# ML estimates for materials that may not exist (not first-principles results)

We ran ML-r2SCAN with HSE06 band edges on VPt3 on diamond(111) (remark: this method failed a lab check) and found that its n-SBH is 4.17 eV.
When ScCu on a β-Ga$_{2}$O$_{3}$(100) substrate is calculated with ML-r2SCAN with HSE06 band edges (remark: this method failed a lab check), the n-SBH is 0.01 eV.
We ran ML-r2SCAN with HSE06 band edges on TiAl3 on N-terminated diamond(001) (remark: this method failed a lab check) and found that its n-SBH is 3.18 eV.
When YB$_{2}$ on a β-Ga$_{2}$O$_{3}$($\bar{2}$01) substrate is calculated with ML-r2SCAN with HSE06 band edges (remark: this method failed a lab check), the n-SBH is -0.28 eV.
We ran ML-r2SCAN with HSE06 band edges on YTe on β-Ga2O3(010) (remark: this method failed a lab check) and found that its n-SBH is 0.11 eV.
When OsB$_{2}$ on a Si(111) substrate is calculated with ML-r2SCAN with HSE06 band edges (remark: this method failed a lab check), the n-SBH is 0.61 eV.
When NbIr on a Si(100) substrate is calculated with ML-r2SCAN with HSE06 band edges (remark: this method failed a lab check), the n-SBH is 0.49 eV.
We ran ML-r2SCAN with HSE06 band edges on LaZn$_{5}$ on an InAlAs$_{2}$(001) substrate (remark: this method failed a lab check) and found that its n-SBH is 0.25 eV.